Estimated by a model fitted to DFT

At the ML-estimated r2SCAN+rVV10 level, a film of tetragonal BaNb₇O₉ (001) on cubic CaSe (100) (remark: this method failed a lab check: work of separation) shows a separation work of 1.32 J/m².